Compound	Symmetry	Functional	Plasma frequency ωp [eV]
Mg4Pt3Ag	R-3m	ML-r²SCAN	6.87
Tl5Pr3	Cmcm	ML-r²SCAN	2.65
Y2MgAu5	I4/mmm	ML-r²SCAN	5.19
FeGdN	P42/mmc	ML-r²SCAN	1.68
Fe12Si3GeS4	Amm2	ML-r²SCAN	1.77
TiRh4Ir3	C2/m	ML-r²SCAN	5.14
SnPd2In8	Imm2	ML-r²SCAN	5.42
Y13Ni3Ag4Ge2Ir4	R-3m	ML-r²SCAN	3.07